NaMg2InO4 (space group Cccm) by ML-HSE06 => formation energy -2.18 eV/atom